| formula | symmetry | system | theory | remark | result |
|---|---|---|---|---|---|
| palladium | Fm-3m | isolated Fe impurity | ML-r2SCAN meta-GGA | - | solution energy referenced to the solute's elemental chemical potential -0.81 eV |
| Ag1 B3 Ga1 | Cmcm | - | ML-r2SCAN meta-GGA | - | estimated VBM–CBM gap 0.00 eV |
| Ga2 Ge3 In2 Pd1 | I4/mmm | - | ML-r2SCAN meta-GGA | - | formation energy from the elements -0.02 eV per atom |
| (0001)-oriented Cu4 S3 surface | R-3m | - | ML-r²SCAN+rVV10 | - | work function φ 5.40 eV |
| Cd1 Rb2 Se4 Th1 | I-4 | - | ML-r²SCAN+rVV10 | - | hole effective mass m_p* 1.58 m₀ |
| Al2 As4 Si1 Zn1 | I-42m | interstitial Na | an ML model of the study of a defect (r²SCAN+rVV10, against HSE06's band edges) | further charges may be stable | mid-gap defect formation energy in the most favourable chemical-potential limit 1.71 eV |
| Bi | R-3m | dilute Ir solute | ML-r²SCAN+rVV10 | - | solution energy referenced to the solute's elemental chemical potential 1.92 eV |
| Hf(0001) on Ti-ended 211 MAX-structured Ti2AlC(0001) | - | - | ML-r²SCAN+rVV10 | this method failed a lab check | work of separation (WoS) 4.22 J m-2 |
| ordered GaAs0.5P0.5 | R3m | interstitial P | ML-r²SCAN+rVV10 with HSE06 band edges | further charges may be stable | trap level E_t − E_v (+/0) 0.59 eV |
| Cu1 Ni4 Pt1 | P-1 | - | ML-r²SCAN, quasi-harmonic to first order | - | r2SCAN-calculated average linear thermal expansivity at T = 300 K 11.9 ×10⁻⁶ K⁻¹ |
| H6 Ir1 Na1 Y1 | F-43m | - | ML-r2SCAN meta-GGA | - | estimated VBM–CBM gap 0.00 eV |
| Al1 Cr1 F6 | Fm-3m | 300 K | ML-r²SCAN+U | - | lattice thermal conductivity without isotope scattering 13.1 W m-1 K-1 |
| ordered Ba0.5Sr0.5CdTe2 | P1 | - | ML-r²SCAN+rVV10 | without LO-TO splitting | highest Γ-point phonon frequency 165 cm^-1 |
| MgAtF | P-1 | - | ML-r²SCAN+rVV10 | - | effective mass of electrons 0.277 m₀ |
| Al12 Ba1 O19 | P6_3mc | - | ML-r2SCAN meta-GGA | - | effective mass of electrons 0.46 m₀ |
| Co1 O7 Te2 V1 | Pnnm | 300 K | ML-r²SCAN+U | - | lattice thermal conductivity without isotope scattering 2.91 W m-1 K-1 |
| Cs1 In1 Te2 | I-4m2 | F atom occupying a Te lattice site | ML-r²SCAN with HSE06 band edges | further charges may be stable | trap level E_t − E_v (+/0) 1.21 eV |
| Y15H15Br2ClO4 | P-1 | - | ML-HSE06 hybrid DFT | - | estimated VBM–CBM gap 0.00 eV |
| In0.51Sn0.49O1.75 glass | - | - | ML-r2SCAN meta-GGA | a learned potential made the glass | static dielectric constant 15.5 |
| Ga(010) on monazite-structured LaPO4(010) | - | - | ML-r²SCAN+rVV10 | this method failed a lab check | work of separation (WoS) 0.47 J m-2 |
| amorphous In37Sn24Ga21Al18 oxide | - | - | ML-r²SCAN+rVV10 | a learned potential made the glass | energy of formation from the elements -2.06 eV per atom |
| CuPd(110) on Si3N4(0001) (β-silicon nitride structure) | - | - | ML-r²SCAN+rVV10 with HSE06 band edges | - | φ_Bn 4.03 eV |
| amorphous SiO2/HfO2 interface modified by an oxide layer of 75 at.% U and 25 at.% W on a cation basis | - | - | ML-r2SCAN meta-GGA | a learned potential made the glass; this method failed a lab check; the HfO2 is largely crystalline | V_th shift -0.257 V |
| F6 In1 Si1 Tl1 | P3m1 | 300 K | ML-r2SCAN meta-GGA | - | lattice thermal conductivity without isotope scattering 0.58 W m-1 K-1 |